Surrogate-model predictions

crystal & functional & remark & result \\
\hline
cubic holmium monotelluride (100) covered by CrB-type tantalum monoboride (010) & ML-predicted r²SCAN+rVV10 & - & work of interfacial separation 2.57 J/m2 \\
Fm-3m TiN(100) on R-3m Sb(0001) & ML-predicted r²SCAN+rVV10 & - & work of interfacial separation 0.64 J/m2 \\
tetragonal barium peroxide (001) covered by FeB-type zirconium monogermanide (110) & ML-predicted r²SCAN+rVV10 & this method failed a lab check: work of separation & work of interfacial separation 1.08 J/m2 \\
hexagonal niobium diboride (10$\bar{1}$1) covered by A15 trichromium silicide (100) & ML-predicted r²SCAN+rVV10 & - & work of interfacial separation 4.35 J/m2 \\
Pm-3m YZn(100) on Fd-3m Si(100) & ML-predicted r²SCAN+rVV10 & this method failed a lab check: work of separation & work of interfacial separation 2.83 J/m2 \\
orthorhombic potassium niobate (010) covered by cubic silver oxide (110) & ML-predicted r²SCAN+rVV10 & - & work of interfacial separation 0.82 J/m2 \\
P42/mnm RuO2(110) on Fm-3m BaTe(100) & ML-predicted r²SCAN+rVV10 & this method failed a lab check: work of separation & work of interfacial separation 1.19 J/m2 \\
Fm-3m Co2MnGa(110) on F-43m ZnSe(110) & ML-predicted r²SCAN+rVV10 & this method failed a lab check: work of separation & work of interfacial separation 1.5 J/m2 \\
perovskite Ti$_{3}$AlC (100) covered by hexagonal AuSn (10$\bar{1}$1) & ML-predicted r²SCAN+rVV10 & - & work of interfacial separation 2.56 J/m2 \\
Pm-3m CoGa(111) on Pmmn TaNi3(010) & ML-predicted r²SCAN+rVV10 & - & work of interfacial separation 4.84 J/m2 \\
L12 NbIr$_{3}$ (111) covered by C15 YRh$_{2}$ (111) & ML-predicted r²SCAN+rVV10 & - & work of interfacial separation 4.25 J/m2 \\
c-BN (110) covered by orthorhombic scandium aluminate (100) & ML-predicted r²SCAN+rVV10 & - & work of interfacial separation 2.06 J/m2 \\
tetragonal MnPd (001) covered by rhombohedral trinickel diselenide (01$\bar{1}$2) & ML-predicted r²SCAN+rVV10 & - & work of interfacial separation 2.72 J/m2 \\
orthorhombic lanthanum indate (100) covered by cubic yttrium monoselenide (100) & ML-predicted r²SCAN+rVV10 & this method failed a lab check: work of separation & work of interfacial separation 1.58 J/m2 \\
rhombohedral RbHoO$_{2}$ (10$\bar{1}$4) covered by orthorhombic Hf$_{3}$AlN (001) & ML-predicted r²SCAN+rVV10 & this method failed a lab check: work of separation & work of interfacial separation 1.67 J/m2 \\
monoclinic Cu$_{2}$SiS$_{3}$ (010) covered by cubic vanadium nitride (100) & ML-predicted r²SCAN+rVV10 & this method failed a lab check: work of separation & work of interfacial separation 0.8 J/m2 \\
bcc vanadium (110) covered by tetragonal Zr$_{5}$Te$_{4}$ (110) & ML-predicted r²SCAN+rVV10 & - & work of interfacial separation 2.38 J/m2 \\
I4/mmm In(001) on Fd-3m LaNi2(111) & ML-predicted r²SCAN+rVV10 & - & work of interfacial separation 2.2 J/m2 \\
orthorhombic CaTi$_{2}$O$_{4}$ (010) covered by cubic ZrRu (110) & ML-predicted r²SCAN+rVV10 & - & work of interfacial separation 2.85 J/m2 \\
I-42d CdSiAs2(110) on P-4m2 AlGaAs2(100) [zincblende (110)] & ML-predicted r²SCAN+rVV10 & - & work of interfacial separation 1.68 J/m2 \\
rock-salt indium monotelluride (111) covered by AlB2-type yttrium disilicide (10$\bar{1}$1) & ML-predicted r²SCAN+rVV10 & - & work of interfacial separation 0.9 J/m2 \\
tetragonal niobium arsenide (103) covered by orthorhombic Zr$_{2}$Se (100) & ML-predicted r²SCAN+rVV10 & - & work of interfacial separation 2.07 J/m2 \\
L12 VIr$_{3}$ (100) covered by bcc lithium (100) & ML-predicted r²SCAN+rVV10 & - & work of interfacial separation 3.31 J/m2 \\
fcc cobalt (111) covered by orthorhombic Ti$_{3}$B$_{4}$ (001) & ML-predicted r²SCAN+rVV10 & - & work of interfacial separation 4.09 J/m2 \\
chalcopyrite magnesium germanium phosphide (110) covered by rhombohedral Ti$_{5}$Al$_{2}$C$_{3}$ (0001) & ML-predicted r²SCAN+rVV10 & this method failed a lab check: work of separation & work of interfacial separation 3.22 J/m2 \\
cubic lanthanum tristannide (100) covered by orthorhombic AuSn$_{4}$ (010) & ML-predicted r²SCAN+rVV10 & - & work of interfacial separation 1.38 J/m2 \\
P63/mmc Zr2InN(0001) on R-3c AlF3(0001) & ML-predicted r²SCAN+rVV10 & this method failed a lab check: work of separation & work of interfacial separation 1.77 J/m2 \\
cubic magnesium sulfide (100) covered by C40 tantalum digermanide (10$\bar{1}$1) & ML-predicted r²SCAN+rVV10 & this method failed a lab check: work of separation & work of interfacial separation 0.59 J/m2 \\
orthorhombic calcium zirconate (001) covered by body-centered tetragonal indium (101) & ML-predicted r²SCAN+rVV10 & this method failed a lab check: work of separation & work of interfacial separation 0.62 J/m2 \\
cubic Li$_{2}$AgSb (100) covered by hexagonal zirconium diboride (10$\bar{1}$1) & ML-predicted r²SCAN+rVV10 & this method failed a lab check: work of separation & work of interfacial separation 2.17 J/m2 \\
sodium tantalate (010)/silver (111) interface & ML-predicted r²SCAN+rVV10 & this method failed a lab check: a work of adhesion's change between two substrates & work of separation (WoS) 0.52 J/m2 \\
rhombohedral aluminum fluoride (10$\bar{1}$4) covered by cubic silver oxide (110) & ML-predicted r²SCAN+rVV10 & - & work of interfacial separation 0.81 J/m2 \\